Learned estimates of DFT results for known or invented materials (not first-principles results)

Sr15CeMg13Ag7 (space group I4/m) by ML-r²SCAN -> plasmonic quality factor −ε1/ε2 at 633 nm 1.20
Sr3NbZn2InP2Pd6 (space group R3m, No. 160) by ML-r²SCAN -> resistivity × MFP along the best axis 23.1 ×10⁻¹⁶ Ω m²
YbTaO4 (space group I41md, No. 109) by ML-r²SCAN -> Fröhlich coupling constant α for holes 4.2
Y3Fe2B2N3 (space group I4/mmm, No. 139) by ML-r²SCAN -> g(EF) 0.206 per eV per atom